Approximate values from a learned model for known or invented materials:

- Cu1 Pt2 Ti1(114) slab (I4/mmm): ML-r²SCAN work function 4.51 eV
- La3Ti3Cl2 (C2/m), (11-1) surface: ML-r2SCAN+rVV10 work function 2.91 eV
- Ru4 Sc5 Zr1(118) slab (P4/mmm): ML-r²SCAN work function 3.52 eV
- Si3 V5(001) slab (C2/m): ML-r²SCAN work function 4.03 eV